Machine-learning estimates, not calculations

| Compound | Symmetry | System | Method | Remark | Result |
|---|---|---|---|---|---|
| zinc-blende GaAs | F-43m | C on As's site next to interstitial Mn | ML-estimated HSE06 | shallow levels aren't counted | transition level above valence band (0/-1) 1.25 eV |
| HfO2 | Pca21 | Lu on Hf's site next to Ti on Hf's site | surrogate HSE06 | - | binding energy (positive if they attract) (Lu_Hf(0) + Ti_Hf(+1) → Lu_Hf–Ti_Hf(+1)) 0.31 eV |
| 4H-SiC | - | interstitial vanadium diffusion, singly negative | ML-HSE06 | - | migration barrier 2.87 eV |
| Cu2O | Pn-3m | Ca on Cu's site next to Mg on Cu's site | surrogate HSE06 | - | binding energy (positive if they attract) (Ca_Cu(+1) + Mg_Cu(+1) → Ca_Cu–Mg_Cu(+2)) -0.12 eV |
| low quartz (SiO₂) | - | V_Si–Te_O center | ML-estimated HSE06 | - | binding energy (positive if they attract) (Te_O(0) + v_Si(0) → Te_O–v_Si(0)) 8.18 eV |
| 2H-WSe₂ | - | Beᵢ–La_W center | ML-estimated HSE06 | shallow levels aren't counted | transition level above valence band (+1/0) 0.59 eV |
| CaF2 | Fm-3m | In on Ca's site next to a vacancy of Ca | ML-HSE06 | shallow levels aren't counted | transition level below conduction band (+1/0) 8.1 eV |
| anatase TiO₂ | - | Beᵢ–As_O center | estimated HSE06 | - | binding energy (positive if they attract) (As_O(+5) + Be_i(+2) → As_O–Be_i(+7)) -0.77 eV |